Fe(110) on Ti-ended Ti3SiC2(0001) (312 MAX structure); ML-r2SCAN+rVV10 (remark: this method failed a lab check); W_sep: 4.79 J m⁻²
Ir (111) coating on NiGe (111) (MnP structure); ML-r2SCAN+rVV10 (remark: this method failed a lab check); W_sep: 3.52 J m⁻²